All values below are estimates from a machine-learned model of what the named method would give, not calculations or measurements. Some random noise has been added.

What does surrogate r2SCAN give for the work of separation (relaxed, with the impurity staying on whichever surface gives the lower energy) of the interface between Nb(110) and fluorite-type BaF2(110) containing 1.06 ML of N (remark: not checked against measurements)? 0.6 J/m2.
Evaluating the trapping energy (energy released when the neutral cluster binds one more neutral interstitial) for a single W interstitial added to the Mg2V complex in germanium with surrogate HSE06 gives 2.6 eV.
The surrogate HSE06 result for the neutral-pair binding energy (positive when the pair is more stable than its separate neutral parts) of Au on the Ge sublattice adjacent to the Se_Si substitutional defect in SiGe, ordered as zinc blende (the real alloy is random) is 1.9 eV.
Result for one Li atom in place of a host Ge atom and a single W interstitial side by side in SiGe (F-43m), surrogate HSE06 level, defect binding energy (pair and separate parts all uncharged, positive means bound): 2.4 eV.
This section concerns the Rh(001)/HfO2(101) (tetragonal zirconia structure) interface with an amount of H equivalent to 0.40 ML (remark: this method failed a lab check: a work of adhesion's change between two substrates), whose relaxed separation energy per unit area in surrogate r2SCAN+rVV10 is 1.25 J/m².
Q: What is the surrogate HSE06 neutral-state binding energy for the Se_N substitutional defect immediately neighbouring the Ta interstitial in GaN (P63mc)? A: about -0.27 eV.
In the case of germanium containing substitutional Au and substitutional Na on the Ge site as nearest neighbours (remark: all defects neutral), the pair binding energy from surrogate HSE06 is 1.8 eV.
The short answer is that the surrogate r2SCAN relaxed adhesion energy (work per area to split the interface, minimized over which surface keeps the impurity) for the interface between Rh(111) and K2NiF4-type Sr2TiO4(001) containing H at a dose of 6.0e14 cm^-2 (remark: not checked against measurements) is about 0.98 J/m2.
Within the surrogate HSE06 approximation, the association energy (energy released on pairing, with all species neutral) for the Ag_i defect paired with H at an interstitial site at nearest-neighbour distance in GaP (F-43m) takes the value 1.25 eV.
Question: For a vacancy decorated with two P on adjacent substitutional sites in silicon, what is the full dissociation energy (cost of separating the cluster into a vacancy and individual dopants, all neutral) in surrogate HSE06? Answer: 3.31 eV.
Q: What is the surrogate r2SCAN+rVV10 relaxed work of separation (impurity left on the energetically preferred surface) for Au(111) bonded to scheelite-type BaWO4(001) with 1.1e15 atoms/cm² of Si in between (remark: this method failed a lab check: a work of adhesion's change between two substrates)? A: 0.5 J/m².
With the surrogate r2SCAN functional, the best-site segregation energy for As substituting for Ge at the V3Ge/Ge(110) interface (remark: an idealized interface) works out to about -1.78 eV.
With the surrogate HSE06 functional, the pair binding energy (energy of the isolated neutral defects minus that of the neutral pair) for a pair of adjacent defects in Si comprising the Al_i defect and one S atom in place of a host Si atom works out to about 2.17 eV.
Applied to an interstitial Mo atom directly beside Fe on a host lattice site in Ge (Fd-3m), surrogate HSE06 gives the binding energy (separated minus paired, all defects neutral) as 3.1 eV.
Note that the surrogate HSE06 association energy (energy released on pairing, with all species neutral) for BN (F-43m) containing one S atom in place of a host N atom and the F interstitial as nearest neighbours is 3.3 eV.
The surrogate HSE06 result for the binding energy (neutral pair relative to its separate neutral parts, positive if bound) of Ru on the C sublattice and Cd substituting for C in adjacent positions in the C (Fd-3m) lattice is -0.1 eV.
The short answer is that the surrogate HSE06 binding energy (neutral pair relative to its separate neutral parts, positive if bound) for O on the P sublattice directly beside the O interstitial in GaP (F-43m) is 2.0 eV.
